# Neural-network predictions for possibly hypothetical materials

Calculations on Na2LiSbCl6 (space group R3) with ML-r²SCAN+rVV10 shifted to the HSE06 gap yield a refractive index for 589 nm light polarised normal to the c axis of 1.95.